1. orthorhombic CaMo₂N₈SnY₂ in No. 33: ML-r²SCAN (remark: without LO-TO splitting) highest-frequency Γ mode without LO–TO splitting 944 cm⁻¹
2. monoclinic arsenic monosulfide in No. 8: ML-r²SCAN (remark: without LO-TO splitting) highest-frequency Γ mode without LO–TO splitting 404 cm⁻¹